Output of a DFT surrogate for materials that may not exist (not simulated directly).

At the ML-HSE06 with spin–orbit coupling level, SiGe (78.125% Ge)/SiSn (6.25% Sn) (substrate: Si(001)) (remark: this method failed a lab check) shows a conduction band offset of the second layer with respect to the first layer of -0.31 eV.
At the ML-HSE06 with spin–orbit coupling level, GaSb/In₀.₆₈₇₅Al₀.₃₁₂₅As₀.₈₇₅Sb₀.₁₂₅ (substrate: Ge(110)) (remark: this method failed a lab check) shows a conduction band offset of the second layer with respect to the first layer of -0.23 eV.
According to ML-HSE06 with spin–orbit coupling, ZnSTe (12.5% Te)/ZnMgS (56.25% Zn) (substrate: ZnS₀.₈₇₅Te₀.₁₂₅(001)) (remark: this method failed a lab check) has a conduction band offset of the second layer with respect to the first layer of 0.18 eV.
At the ML-HSE06 with spin–orbit coupling level, InAs0.375P0.625/In0.9375Al0.0625As on InP(110) (remark: this method failed a lab check) shows a conduction band offset of the second layer with respect to the first layer of -0.18 eV.
According to ML-HSE06 with spin–orbit coupling, SiGe (96.875% Ge)/SiGe (25% Ge) (substrate: Ge(001)) (remark: this method failed a lab check) has a conduction band offset of the second layer with respect to the first layer of -0.59 eV.
According to ML-HSE06 with spin–orbit coupling, InGaAs (18.75% In)/In₀.₁₈₇₅Al₀.₀₆₂₅Ga₀.₇₅As₀.₂₅P₀.₇₅ (substrate: Al₀.₅Ga₀.₅P(001)) (remark: this method failed a lab check) has a conduction band offset of the second layer with respect to the first layer of 0.24 eV.
At the ML-HSE06 with spin–orbit coupling level, Al₀.₂₅Ga₀.₇₅As₀.₈₁₂₅P₀.₁₈₇₅/AlGaAs (31.25% Al) (substrate: GaSb(110)) (remark: this method failed a lab check) shows a conduction band offset of the second layer with respect to the first layer of 0.03 eV.
According to ML-HSE06 with spin–orbit coupling, In0.0625Al0.9375As0.4375Sb0.5625/In0.375Al0.625P on GaAs(110) (remark: this method failed a lab check) has a conduction band offset of the second layer with respect to the first layer of 0.22 eV.
According to ML-HSE06 with spin–orbit coupling, In₀.₂₅Al₀.₂₅Ga₀.₅Sb/InAlSb (12.5% In) (substrate: GaSb(001)) (remark: this method failed a lab check) has a conduction band offset of the second layer with respect to the first layer of 0.25 eV.
According to ML-HSE06 with spin–orbit coupling, ZnSe/In0.5625Al0.25Ga0.1875As0.0625P0.9375 on GaAs(001) (remark: this method failed a lab check) has a conduction band offset of the second layer with respect to the first layer of 0.15 eV.
At the ML-HSE06 with spin–orbit coupling level, In0.1875Ga0.8125As/MgS0.8125Se0.1875 on GaAs(110) (remark: this method failed a lab check) shows a conduction band offset of the second layer with respect to the first layer of 0.66 eV.
According to ML-HSE06 with spin–orbit coupling, Al₀.₀₆₂₅Ga₀.₉₃₇₅As₀.₁₈₇₅Sb₀.₈₁₂₅/GaAsSb (43.75% Sb) (substrate: In₀.₈₁₂₅Al₀.₁₈₇₅P(001)) (remark: this method failed a lab check) has a conduction band offset of the second layer with respect to the first layer of -0.29 eV.
At the ML-HSE06 with spin–orbit coupling level, In₀.₀₆₂₅Ga₀.₉₃₇₅P₀.₆₈₇₅Sb₀.₃₁₂₅/InAlP (75% In) (substrate: InAs(110)) (remark: this method failed a lab check) shows a conduction band offset of the second layer with respect to the first layer of 0.20 eV.
At the ML-HSE06 with spin–orbit coupling level, GaSb/InAlAs (93.75% In) (substrate: GaAs(001)) (remark: this method failed a lab check) shows a conduction band offset of the second layer with respect to the first layer of -0.64 eV.
At the ML-HSE06 with spin–orbit coupling level, InGaP (81.25% In)/In₀.₂₅Ga₀.₇₅As₀.₅Sb₀.₅ (substrate: GaSb(001)) (remark: this method failed a lab check) shows a conduction band offset of the second layer with respect to the first layer of -0.05 eV.
At the ML-HSE06 with spin–orbit coupling level, In0.125Ga0.875As0.5Sb0.5/In0.5Al0.5As0.375P0.625 on AlSb(110) (remark: this method failed a lab check) shows a conduction band offset of the second layer with respect to the first layer of 0.30 eV.